Machine-learning estimates for possibly hypothetical materials.

## Yb3Rb3B2F18 (P-1, no. 2), at T = 300 K
ML-r²SCAN results
kL (no isotope scattering): 0.9 W/m·K

## Y2AgCuO4 (I41/a), at 300 K
ML-r2SCAN+rVV10 results
kL (no isotope scattering): 6 W/m·K

## Nb2BiNdSr4O12 (P-1, no. 2), temperature: 300
ML-r²SCAN results
r2SCAN-BTE orientationally averaged lattice thermal conductivity at 300 K in the isotopically pure limit: 1.6 W/m·K

## Mo4TlRb3Se10 (R3, no. 146), temperature: 300
ML-r2SCAN+rVV10 results
r2SCAN-BTE orientationally averaged lattice thermal conductivity at 300 K in the isotopically pure limit: 0.5 W/m·K

## InZnLaSe3 (Pbam, no. 55)
ML-r2SCAN+rVV10 results
r2SCAN-BTE orientationally averaged lattice thermal conductivity at 300 K in the isotopically pure limit: 0.7 W/m·K

## InZn7Al15Te24Se7 (P1, no. 1), at T = 300 K
ML-r2SCAN+rVV10 results
kL (no isotope scattering): 4 W/m·K

## Pd3Ag2Co3NaO12 (Cm, no. 8)
ML-r²SCAN results
r2SCAN-BTE orientationally averaged lattice thermal conductivity at 300 K in the isotopically pure limit: 12 W/m·K

## Rb3Fr3Sb2Se8 (C2/m, no. 12), at T = 300 K
ML-r²SCAN results
kL (no isotope scattering): 0.24 W/m·K